Crystal; Space group; Case; Theory; Remark; Result
triclinic Mo₂Sb₂O₁₁; P-1; (101) surface; ML-r2SCAN+rVV10; -; E_vac − E_VBM 8.26 eV
Hf₃Te₂(001) (I4/mmm) on a MgS(100) (Fm-3m) substrate; -; -; ML-r2SCAN+rVV10 with HSE06 band edges; this method failed a lab check; Schottky barrier to the conduction band 2.27 eV
tetragonal AlScTe; I-4m2; -; ML-r2SCAN; -; bulk elastic modulus 63 GPa
rhombohedral Co₈TaVMg₂; R3m; -; ML-r2SCAN; -; Drude plasma energy ħΩ_p 2.87 eV
LiCaPuO5; C2/c; -; ML-r2SCAN; -; effective mass of electrons 5.1 mₑ
Y9O; P63/mcm; -; ML-r2SCAN; -; E_f -0.59 eV per atom
a-Sn₀.₈₅Ga₀.₀₉Y₀.₀₆O₁.₉₂₅; -; -; ML-r2SCAN+rVV10; a learned potential made the glass; energy of formation from the elements -1.86 eV per atom
CoAl(110) on NaCl(110) (rock salt structure); -; -; ML-r2SCAN+rVV10 with HSE06 band edges; -; Schottky barrier to the conduction band 2.58 eV
tetragonal ZnBa₄O₅; I-4; (210) surface; ML-r2SCAN; -; E_vac − E_VBM 2.94 eV
SrMg4Ag2; P42/mnm; neutral Mg vacancy, Mg-rich; ML-r2SCAN; -; E_form 1.06 eV
Zr₅Si₃(0001) (P6₃/mcm) on a SiO₂(101) (P4₁2₁2) substrate; -; -; ML-r2SCAN+rVV10 with HSE06 band edges; this method failed a lab check; Schottky barrier to the conduction band 2.34 eV
ScCu2Ga on H-terminated diamond(001); -; -; ML-r2SCAN; -; specific interfacial energy 1.36 J m-2